Q: What does ML-r2SCAN with HSE06 band edges give for a Mg-on-Dy antisite (Mg_Dy) in DyMgCr₃HgS₈ in #166 (growth conditions giving the lowest defect formation energy) (remark: further charges may be stable)?
A: The formation energy with Fermi level in mid gap is 0.38 eV.

Q: What does an ML model of the study of a defect (r2SCAN, against HSE06's band edges) give for N substituting for S (N_S) in Li₇Ba₆Cu₃MgSn₄Si₂S₂₄ in #3 (remark: further charges may be stable)?
A: The defect's formation energy in mid-gap, under the growth that favours it is 2.72 eV.

Task: estimate the ML-r2SCAN with HSE06 band edges result for Cu substituting for Li (Cu_Li) in Li₈N₂Te in #109 (growth conditions giving the lowest defect formation energy) (remark: further charges may be stable).
Answer: formation energy with Fermi level in mid gap 0.81 eV

Task: estimate the ML-r2SCAN with HSE06 band edges result for interstitial Mg (Mgᵢ) in MgO in #186 (growth conditions giving the lowest defect formation energy) (remark: further charges may be stable).
Answer: formation energy with Fermi level in mid gap 0.68 eV

Q: What does ML-r2SCAN with HSE06 band edges give for Au substituting for Sr (Au_Sr) in SrCu₂O₂ in #141 (growth conditions giving the lowest defect formation energy) (remark: further charges may be stable)?
A: The formation energy with Fermi level in mid gap is 0.63 eV.

Task: estimate the ML model of the study of a defect (r2SCAN, against HSE06's band edges) result for H in an interstitial position (Hᵢ) in ordered Cd₀.₇₅Zn₀.₂₅Te in #121 (remark: further charges may be stable).
Answer: defect's formation energy in mid-gap, under the growth that favours it 1.98 eV

Task: estimate the ML-r2SCAN with HSE06 band edges result for a potassium substitutional on zinc in BeZn4S5 in I-4m2, #119 (in the growth that favours it most) (remark: further charges may be stable).
Answer: formation energy with Fermi level in mid gap 2.02 eV

Task: estimate the ML-r2SCAN with HSE06 band edges result for interstitial O in C9H8OS in P212121 (in the growth that favours it most) (remark: further charges may be stable).
Answer: formation energy with Fermi level in mid gap 1.56 eV

Task: estimate the ML-r2SCAN with HSE06 band edges result for Tl substituting for Pb (Tl_Pb) in Li₈PbO₆ in #148 (growth conditions giving the lowest defect formation energy) (remark: further charges may be stable).
Answer: formation energy with Fermi level in mid gap 0.72 eV

Q: What does ML-r2SCAN with HSE06 band edges give for Nb substituting for Be (Nb_Be) in SrBe₂N₂ in #140 (growth conditions giving the lowest defect formation energy) (remark: further charges may be stable)?
A: The formation energy with Fermi level in mid gap is 2.35 eV.

Task: estimate the ML-r2SCAN with HSE06 band edges result for a Li-on-B antisite (Li_B) in Li₃AgB₄O₈ in #143 (growth conditions giving the lowest defect formation energy) (remark: further charges may be stable).
Answer: formation energy with Fermi level in mid gap -0.04 eV

Task: estimate the ML-r2SCAN with HSE06 band edges result for a Si-on-Se antisite (Si_Se) in SiAs₂Se₅ in #14 (growth conditions giving the lowest defect formation energy) (remark: further charges may be stable).
Answer: formation energy with Fermi level in mid gap 2.48 eV